Values estimated by a neural network for possibly hypothetical materials (not simulated directly).

| Compound | Functional | Remark | Threshold voltage shift [V] |
|---|---|---|---|
| amorphous SiO2/HfO2 with an oxide layer of 50% Ge and 50% Ca | ML-r2SCAN meta-GGA | a learned potential made the glass; this method failed a lab check; the HfO2 is largely crystalline | -0.47 |
| amorphous SiO<sub>2</sub>/HfO<sub>2</sub> gate stack with 50% C–50% Lu oxide dipole layer | ML-r2SCAN meta-GGA | a learned potential made the glass; this method failed a lab check; the HfO2 is largely crystalline | -0.33 |
| amorphous SiO<sub>2</sub>/HfO<sub>2</sub> gate stack with 75% P–25% Nb oxide dipole layer | ML-r2SCAN meta-GGA | a learned potential made the glass; this method failed a lab check; the HfO2 is largely crystalline | -0.47 |
| stack with P oxide between amorphous SiO<sub>2</sub> and amorphous HfO<sub>2</sub> at a coverage of 3.6×10¹⁴ cations/cm² | ML-r2SCAN meta-GGA | a learned potential made the glass; this method failed a lab check; the HfO2 is largely crystalline | -0.48 |
| stack with Cs oxide between amorphous SiO<sub>2</sub> and amorphous HfO<sub>2</sub> at a coverage of 3.6×10¹⁴ cations/cm² | ML-r2SCAN meta-GGA | a learned potential made the glass; this method failed a lab check; the HfO2 is largely crystalline | -2.19 |
| amorphous SiO<sub>2</sub>/HfO<sub>2</sub> gate stack with 75% Ba–25% Th oxide dipole layer | ML-r2SCAN meta-GGA | a learned potential made the glass; this method failed a lab check; the HfO2 is largely crystalline | -1.15 |
| amorphous SiO<sub>2</sub>/HfO<sub>2</sub> gate stack with 75% Tm–25% Pa oxide dipole layer | ML-r2SCAN meta-GGA | a learned potential made the glass; this method failed a lab check; the HfO2 is largely crystalline | -0.14 |
| amorphous SiO<sub>2</sub>/HfO<sub>2</sub> interface with 10.9×10¹⁴ cations per cm² (50% Nb, 50% Ce) added as an oxide layer | ML-r2SCAN meta-GGA | a learned potential made the glass; this method failed a lab check; the HfO2 is largely crystalline | -0.43 |
| amorphous SiO<sub>2</sub>/HfO<sub>2</sub> gate stack with 75% Ti–25% Tl oxide dipole layer | ML-r2SCAN meta-GGA | a learned potential made the glass; this method failed a lab check; the HfO2 is largely crystalline | -0.35 |
| amorphous SiO<sub>2</sub>/HfO<sub>2</sub> gate stack with 75% Al–25% Cs oxide dipole layer | ML-r2SCAN meta-GGA | a learned potential made the glass; this method failed a lab check; the HfO2 is largely crystalline | -0.53 |
| amorphous SiO2/HfO2 with an oxide layer of 75% Pr and 25% Sc | ML-r2SCAN meta-GGA | a learned potential made the glass; this method failed a lab check; the HfO2 is largely crystalline | -0.52 |
| amorphous SiO<sub>2</sub>/HfO<sub>2</sub> gate stack with 50% Nd–50% Eu oxide dipole layer | ML-r2SCAN meta-GGA | a learned potential made the glass; this method failed a lab check; the HfO2 is largely crystalline | -0.50 |